Estimates for ideal, clean interfaces

crystal, theory, remark, work of separation per unit area [J m-2]
Pm-3m RuAl(110) on R-3m RbHoO2(10-14), ML-r2SCAN+rVV10, this method failed a lab check: work of separation, 1
Pnma Sn2S3(001) on Pmn21 Ag3PS4(100), ML-r2SCAN+rVV10, -, 0.3
P63/mmc Co(0001) on Fm-3m BaO(100), ML-r2SCAN+rVV10, this method failed a lab check: work of separation, 0.8
Pnma SrNbO3(100) on Fm-3m Pd(100), ML-r2SCAN+rVV10, -, 3.2
Fm-3m Pd(100) on Pm-3m HoTl(100), ML-r2SCAN+rVV10, -, 4.6
Im-3m Cs(111) on P6/mmm LaGa2(0001), ML-r2SCAN+rVV10, -, 1
P-3m1 Ag2F(10-10) on P6/mmm YB2(10-11), ML-r2SCAN+rVV10, -, 2.8
Immm RbO(011) on F-43m BeSe(110), ML-r2SCAN+rVV10, -, 0.3